Calculated results with some random noise added

4H-SiC [P63mc], Sc–vacancy complex (Sc(Si)–V(Si))
functional: approximate HSE06
remark: Sc_Si–v_Si(-4) may not be converged; Sc_Si–v_Si can rearrange into a lower defect; v_Si can rearrange into a lower defect
binding energy Eb for (Sc(Si)-V(Si))^{4-} formed from Sc(Si)^{-} + V(Si)^{3-} (positive means attraction): -0.47 eV